{"compound": "Ni2SiTe2", "space_group": "P6_3/mmc", "method": "ML-r2SCAN+rVV10", "ωp,min [eV]": 1.99}
{"compound": "ordered In2CSe0.5S0.5", "space_group": "I-4", "method": "ML-r²SCAN", "density of states effective mass for electrons [m₀]": 0.098}
{"compound": "SrBe4Cu8Sn3S16", "space_group": "P-1", "method": "ML-r2SCAN+D4", "estimated E_gap with SO coupling [eV]": 0.89}
{"compound": "Ba3Pt4Au7", "space_group": "C2/m", "method": "ML-r²SCAN", "calculated density [g/cm³]": 13.8}
{"compound": "C8H2Mn5N5O9", "space_group": "P-1", "method": "ML-r2SCAN + SOC", "conduction-electron spin splitting [meV]": 0.0}
{"compound": "Sr2In2S3 (20-1) surface", "space_group": "C2/m", "system": "from the bulk band edges", "method": "ML-r²SCAN", "electron affinity χ [eV]": 2.79}
{"compound": "Cu4ZrSe4", "space_group": "I-42m", "method": "ML-r²SCAN", "max. thickness-shear k² [%]": 0.1}
{"compound": "La2Au4AlGa3", "space_group": "P-4m2", "method": "ML-r²SCAN", "ε1 at 633 nm": -3.6}
{"compound": "NiSi(111) (Pnma)/6H SiC(0001)B interface", "method": "ML-r2SCAN+rVV10 with HSE06 band edges", "remark": "this method failed a lab check", "p-type barrier height [eV]": 1.60}
{"compound": "CoSi2 (001) surface", "space_group": "Pmmn", "method": "ML-r²SCAN", "half the trace of the surface stress tensor (tensile positive) [N/m]": 0.32}
{"compound": "AlPAs", "space_group": "P2_1/c", "method": "ML-r²SCAN", "estimated E_gap with SO coupling [eV]": 1.10}
{"compound": "SrPtSn6", "space_group": "P4/mmm", "method": "ML-r²SCAN", "localised surface plasmon Q factor (−ε1/ε2) for 633 nm light": 0.22}